Predictions of a model fitted to DFT for materials that may not exist

Compound; Symmetry; Case; Theory; Remark; Transition level above valence band (0/-1) [eV]
ZnIn2S4; I-4; Zn on In's site; ML-HSE06; further charges may be stable; 0.45
monoclinic W2SeS3; Pm, #6; P_{Se}; ML-r2SCAN+rVV10 with HSE06 band edges; further charges may be stable; 0.08
Sr4Nb2O9; P63/m; F on O's site; ML-HSE06; further charges may be stable; 4.58
orthorhombic Ta2Bi2BaO9; Pnma, #62; W_{Ta}; ML-r2SCAN with HSE06 band edges; further charges may be stable; 3.61
cubic Al5Y3O12; Ia-3d, #230; Ir_{O}; ML-r2SCAN with HSE06 band edges; further charges may be stable; 4.23
cubic SnNiHf; F-43m, #216; In_{Sn}; ML-r2SCAN with HSE06 band edges; further charges may be stable; 0.02
monoclinic SnCdCu2Te3S; Cm, #8; Vac_{Cu}; ML-r2SCAN+rVV10 with HSE06 band edges; further charges may be stable; 0.03
FrCdCl3; Pnma; interstitial Cl; ML-r2SCAN+rVV10 with HSE06 band edges; further charges may be stable; 2.10